Li2MnSnTe2Se2 in P1, (010) surface | ML-r2SCAN+rVV10 | surface energy γ: 0.44 J m⁻²